According to an ML model of a learned potential, amorphous Si59Ta27La14 oxide has a mass density of 4.19 g cm⁻³.
According to ML-r²SCAN, a pair of In_Zr and Zr_In antisite defects in cubic ZrNi4In (space group F-43m) (charge: 0) has a total energy change on exchanging the positions of two nearby atoms of 0.94 eV.
According to ML-r²SCAN, a largely disordered HfNi gate on a-ZrO2 (remark: a learned potential made the glass; this method failed a lab check) has a metal gate effective work function of 3.63 eV.
At the ML-r²SCAN level, non-crystalline 74SiO2-26MgO (mol%) (remark: a learned potential made the glass) shows a predicted energy gap including band tails of 4.45 eV.
According to ML-r2SCAN+rVV10 with HSE06 band edges, the point defect V_S in monoclinic In3GaAs4S16 (space group P2/c) (remark: further charges may be stable) has an acceptor ionization energy (0/-) of 2.09 eV.
According to ML-r2SCAN+rVV10, the lead(111)/O-terminated delafossite-structured PtCoO2(0001) interface (remark: this method failed a lab check) has an ideal work of separation (W_sep) of 2.15 J/m2.
At the ML-r2SCAN+rVV10 level, orthorhombic CrZn3Al8Sb12 (space group Cmmm) shows a predicted band-gap energy of 0.00 eV.
According to ML-r²SCAN, monoclinic Mg2SbSi2 (010) (space group C2/m) has an electron work function of 4.21 eV.
At the ML-r²SCAN level, Rh2Ge/silicon(111) shows an areal energy density of the interface of -0.66 J/m2.
According to ML-r2SCAN with HSE06 band edges, F on O's site in Pb3O2(OH)2 (space group P-421c) (remark: further charges may be stable) has a (+/0) CTL above the VBM of 2.94 eV.
According to ML-r2SCAN+rVV10, orthorhombic BaAu2InS4 (space group I222) has a predicted band-gap energy of 0.00 eV.
According to ML-r2SCAN+rVV10, tetragonal La2ON (100) (space group I4_1/amd) has an E_surf of 1.01 J/m2.
According to ML-r2SCAN+rVV10, tetragonal CsRbTeF4 (space group P4/mmm) (remark: without LO-TO splitting) has a highest optical phonon frequency at Γ of 471 cm⁻¹.
At the ML-r2SCAN+rVV10 with HSE06 band edges level, InGaN2(100) [wurtzite (11-20)] grown on niobium iron antimonide (110) shows a valence-band offset (InGaN2 minus NbFeSb) of -0.97 eV.
According to ML-r2SCAN+rVV10, amorphous Li44Ba30Ag26 oxynitride with 19% N (remark: a learned potential made the glass) has an elastic modulus (E) of 45.4 GPa.
At the ML-r2SCAN+rVV10 level, the neutral point defect V_Se in trigonal BaMg3As2Se (space group P3) (Se-rich) shows a formation energy of 4.83 eV.